Estimated by a model fitted to DFT

According to estimated DFT-HSE06, W_Hf-C_O in polar orthorhombic HfO2 [Pca2_1, no. 29] (remark: shallow levels aren't counted) has a trap level Et − Ev (8+/6+) of 1.6 eV.
According to ML-estimated DFT-HSE06, As on Ga's site next to Hf on Ga's site in β-Ga2O3 [C2/m] has a binding energy Eb for EF at the CBM (positive means attraction) of 0.19 eV.
According to estimated DFT-HSE06, Zr_Al-Hf_Al in theta-Al2O3 has a binding energy Eb for Hf_Al (q = -1) + Zr_Al (q = 0) -> (Hf_Al–Zr_Al) (q = -1) (positive means attraction) of 1.43 eV.
At the ML-DFT-HSE06 level, Nb_Zn-Hf_Ga in monoclinic InGaZnO4 [P2/m, no. 10] (chemically ordered alloy) shows a binding energy Eb for Hf_Ga (q = +1) + Nb_Zn (q = +1) -> (Hf_Ga–Nb_Zn) (q = +2) (positive means attraction) of -0.1 eV.
According to ML-predicted DFT-HSE06, Al on Si's site next to N on C's site in 4H-SiC [P63mc] has a binding energy Eb for EF at midgap (positive means attraction) of 0.96 eV.
At the estimated DFT-r2SCAN level, vacancy-assisted diffusion of substitutional I on Ni sites in orthorhombic NiSi [Pnma, no. 62] shows a migration barrier of 2.46 eV.
At the ML-estimated DFT-HSE06 level, Fe_Zr-Ba_Zr in baddeleyite (ZrO2) (remark: shallow levels aren't counted) shows a trap level Et − Ev (+/0) of 0.7 eV.
At the estimated DFT-HSE06 level, Cu_i-P_Si in alpha-quartz SiO2 (remark: shallow levels aren't counted) shows a trap level Et − Ev (2+/0) of 3.85 eV.
At the estimated DFT-HSE06 level, Ni_i-Sc_Si in c-Si (remark: shallow levels aren't counted) shows a trap depth Ec − Et (0/−) of 0.43 eV.
According to ML-estimated DFT-HSE06, Se_F-Al_Ca in fluorite CaF2 has a binding energy Eb for Al_Ca (q = +1) + Se_F (q = -1) -> (Al_Ca–Se_F) (q = 0) (positive means attraction) of 1.93 eV.
According to ML-DFT-HSE06, Ga on Hf's site next to Sc on Hf's site in HfZrO4 [Pc] (an ordered alloy) (remark: shallow levels aren't counted) has a trap level Et − Ev (0/2−) of 1.24 eV.
At the ML-estimated DFT-HSE06 level, Cu_i-Va_S in 2H-WS2 shows a binding energy Eb for Va_S (q = 0) + Cu_i (q = +1) -> (Va_S–Cu_i) (q = +1) (positive means attraction) of 0.88 eV.
According to surrogate DFT-HSE06, As on B's site next to Nb on B's site in BN [F-43m] (remark: shallow levels aren't counted) has a trap level Et − Ev (2+/+) of 3.29 eV.